# A fitted model's guesses (not calculations)

- amorphous Ta2O5–Al2O3–Ga2O3 (41 mol% Ta2O5, 34 mol% Al2O3, 25 mol% Ga2O3): ML-r²SCAN+rVV10 (remark: a learned potential made the glass) Young's modulus E 105 GPa
- amorphous B76Zr15Si9 oxynitride with 17% N: ML-r²SCAN+rVV10 (remark: a learned potential made the glass) Young's modulus E 61 GPa
- amorphous ZrO2-HfO2-La2O3 (molar ratio 80.9:12.8:6.4): ML-r²SCAN+rVV10 (remark: a learned potential made the glass) Young's modulus E 131 GPa
- amorphous SiO2-BaO (molar ratio 87:13): ML-r²SCAN+rVV10 (remark: a learned potential made the glass) Young's modulus E 59 GPa
- amorphous B0.66Si0.34O1.55N0.08: ML-r²SCAN+rVV10 (remark: a learned potential made the glass) Young's modulus E 37.3 GPa
- amorphous S58Se23Sb15Ti4: ML-r²SCAN+rVV10 (remark: a learned potential made the glass) Young's modulus E 15.3 GPa
- amorphous Ge35Se35Te30: ML-r²SCAN+rVV10 (remark: a learned potential made the glass) Young's modulus E 20.2 GPa
- amorphous Bi47Zr33Te20 oxide: ML-r²SCAN+rVV10 (remark: a learned potential made the glass) Young's modulus E 59 GPa